Surrogate-model predictions

P-62m TaN(10-11) on Pm-3m TbMg(110) | ML-r²SCAN+rVV10 | ideal work of separation: 2.74 J m-2
R-3c Ni3C(01-12)/C2/m Nb2Se(100) junction | ML-r²SCAN+rVV10 | ideal work of separation: 2.89 J m-2
Fm-3m Ca(110) on Pm-3n Nb3Ge(100) | ML-r²SCAN+rVV10 | ideal work of separation: 2 J m-2
P42/mnm TaO2(100) on Im-3m W(110) | ML-r²SCAN+rVV10 | ideal work of separation: 2.38 J m-2
P-4m2 InGaP2(100) [zincblende (110)]/I41/a BaWO4(001) junction | ML-r²SCAN+rVV10 | ideal work of separation: 0.57 J m-2
Pnma Nb2C(100)/R-3c Cr2O3(01-12) junction | ML-r²SCAN+rVV10 (remark: this method failed a lab check: work of separation) | ideal work of separation: 3.03 J m-2
Pnma BaCO3(101) on F-43m GaP(100) | ML-r²SCAN+rVV10 | ideal work of separation: 0.76 J m-2
R-3m Y2C(0001)/Pbcn Mo2C(101) junction | ML-r²SCAN+rVV10 | ideal work of separation: 3.23 J m-2
Fm-3m ThGe(100) on C2/m NbSb2(20-1) | ML-r²SCAN+rVV10 | ideal work of separation: 1.44 J m-2
Fddd TiSi2(010) on P63/mmc Re(0001) | ML-r²SCAN+rVV10 | ideal work of separation: 4.73 J m-2
Fm-3m Au(111) on R-3m Sr3V2O8(0001) | ML-r²SCAN+rVV10 (remark: this method failed a lab check: work of separation) | ideal work of separation: 0.57 J m-2
Im-3m Mo(100)/Pm-3m LaZn(110) junction | ML-r²SCAN+rVV10 | ideal work of separation: 3.43 J m-2
P6/mmm SrPd5(11-21)/I4/mcm CoSn2(110) junction | ML-r²SCAN+rVV10 | ideal work of separation: 2.55 J m-2
Fd-3m LaPt2(110)/Pbam Bi2Al4O9(100) junction | ML-r²SCAN+rVV10 (remark: this method failed a lab check: work of separation) | ideal work of separation: 1.74 J m-2
F-43m BeS(111)B/P63/mmc InGaO3(10-10) junction | ML-r²SCAN+rVV10 | ideal work of separation: 1.82 J m-2
Cr(110) on Li3PO4(010) (lithiophosphate structure) | ML-r²SCAN+rVV10 (remark: this method failed a lab check: a work of adhesion's change between two substrates) | ideal work of separation: 1.01 J m-2
I-42d SiO2(110)/I4/mmm K2HgO2(110) junction | ML-r²SCAN+rVV10 | ideal work of separation: 1.3 J m-2
R-3m NiBr2(0001)/P63mc AlN(10-10) junction | ML-r²SCAN+rVV10 | ideal work of separation: 0.36 J m-2
Pnma Ni2Ge(100)/P63/mcm Hf5Ge3(0001) junction | ML-r²SCAN+rVV10 | ideal work of separation: 3.93 J m-2
Fd-3m SrPd2(100)/Pnma FeB(210) junction | ML-r²SCAN+rVV10 | ideal work of separation: 2.53 J m-2
P4/mbm V3B2(100)/Pm-3m CoAl(100) junction | ML-r²SCAN+rVV10 | ideal work of separation: 6.38 J m-2
R-3m PtCoO2(0001)/F-43m InAs(111)A junction | ML-r²SCAN+rVV10 (remark: this method failed a lab check: work of separation) | ideal work of separation: 3.75 J m-2
Fm-3m Cu(110)/C2/c YNbO4(010) junction | ML-r²SCAN+rVV10 (remark: this method failed a lab check: work of separation) | ideal work of separation: 0.95 J m-2
C2/m TaAs2(10-1)/P-3m1 PdTe2(0001) junction | ML-r²SCAN+rVV10 | ideal work of separation: 0.7 J m-2
Fm-3m Rh(111)/Pm-3m YAg(110) junction | ML-r²SCAN+rVV10 | ideal work of separation: 3.9 J m-2
AlF3(11−20) (rhombohedral trifluoride type)–Ca(001) interface | ML-r²SCAN+rVV10 (remark: this method failed a lab check: a work of adhesion's change between two substrates) | ideal work of separation: 0.7 J m-2
P4/mmm TiAl(001) on Pnnm FeP2(101) | ML-r²SCAN+rVV10 (remark: this method failed a lab check: work of separation) | ideal work of separation: 5.45 J m-2
F-43m AlP(111)A/Fm-3m Li2Te(111) junction | ML-r²SCAN+rVV10 | ideal work of separation: 0.74 J m-2
P6/mmm BaAg5(0001)/Im-3m Mo(111) junction | ML-r²SCAN+rVV10 | ideal work of separation: 2.56 J m-2
I41/amd Zr9S2(001)/I41/amd MoB(001) junction | ML-r²SCAN+rVV10 | ideal work of separation: 4.1 J m-2
Cmc21 Si2N2O(100)/P42/mnm ZnF2(101) junction | ML-r²SCAN+rVV10 | ideal work of separation: 2.68 J m-2
P41212 SiO2(101)/P63/mmc Na3P(10-10) junction | ML-r²SCAN+rVV10 | ideal work of separation: 2.5 J m-2